Machine-learning estimates, not calculations

compound  theory  remark  ideal work of separation [J m-2]
hexagonal SrCuAs(0001) with a hexagonal TaSi<sub>2</sub>(0001) overlayer  surrogate r2SCAN+rVV10  this method failed a lab check: work of separation  1.08
TiN(001) bonded to SnO<sub>2</sub>(101) (rutile type)  surrogate r2SCAN+rVV10  this method failed a lab check: a work of adhesion's change between two substrates  2.51
rhombohedral NaScO<sub>2</sub>(0001) with a hexagonal La(0001) overlayer  surrogate r2SCAN+rVV10  this method failed a lab check: work of separation  1.04
Ba(110) bonded to BeAl<sub>2</sub>O<sub>4</sub>(101) (olivine type)  surrogate r2SCAN+rVV10  this method failed a lab check: a work of adhesion's change between two substrates  1.23
P6/mmm CoSn(20-21) on C2/c Al2Ge2O7(11-1)  surrogate r2SCAN+rVV10  this method failed a lab check: work of separation  1.04
P63/mmc Ti(0001) on P3121 AlPO4(0001)  surrogate r2SCAN+rVV10  this method failed a lab check: work of separation  2.44
antifluorite Na<sub>2</sub>O(111) with a 1T-PdTe<sub>2</sub>(0001) overlayer  surrogate r2SCAN+rVV10  this method failed a lab check: work of separation  0.49
orthorhombic CaCl<sub>2</sub>(100) with a tetragonal Ba<sub>2</sub>SnO<sub>4</sub>(001) overlayer  surrogate r2SCAN+rVV10  -  0.23
Sr(001) on CaWO4(112) (scheelite structure)  surrogate r2SCAN+rVV10  this method failed a lab check: a work of adhesion's change between two substrates  0.87
fcc Pd(110) with a body-centered tetragonal In(001) overlayer  surrogate r2SCAN+rVV10  -  3.6
Pm-3m LaMg(100) on P63/mmc Ti(10-10)  surrogate r2SCAN+rVV10  -  2.37
cubic ZrB<sub>12</sub>(100) with an α-W(100) overlayer  surrogate r2SCAN+rVV10  -  5.28